Estimates, from a fitted model

For each compound: ML-estimated highest Raman-active frequency [cm-1]; ML-estimated heat of formation [eV/at.]
LaAs3O9: 959 -2.00
TlYCl6: 323 -1.71
Zn0.21Fe0.79Cu2GeSe4: 273 -0.35
Os2Sr2O5: 643 -1.96
Hg2O2S3I4: 929 -0.48
Fe5Tm3O12: 728 -2.61
OsCaSr2O6: 768 -2.52
F2: 1108 -0.22
KInO2: 485 -1.87
GeSb2S4: 355 -0.31
FeLuB4: 921 -0.64
Fe3TbTe3: 249 -0.57
Pt3Cu3ZrSrF24: 669 -2.18
Hg0.03Zn0.97S: 328 -1.02
TaGe0.92Si0.08Sb: 298 -0.32
GdNa3Si2S7: 569 -1.43
B0.8Ga0.2P: 772 -0.48
AlBr3O9: 915 -0.51
TaO2Cl: 883 -2.67
As1.19Cr0.81Se3: 305 -0.38
K2TeSn2: 174 -0.59
GdGa3Dy4O12: 717 -3.30
Rb2Hg3Br8: 232 -1.03
Gd4S3O4: 538 -3.14